Estimates, from a fitted model

For each compound: ML-estimated heat of formation [eV/atom]; ML-estimated highest optical phonon frequency [wavenumbers]
Cu0.9Cd0.1AsO5.5H4 | -1.14 2842
Mn2Fe5 | 0.00 309
Li6Si10Ni2O25 | -2.83 1152
NaH2F3 | -2.17 1949
CsAl2Ag3S5 | -0.94 496
Nd2Sn2S7 | -1.40 346
Na2Pb2O5 | -1.30 580
MgNi2N2 | -0.30 679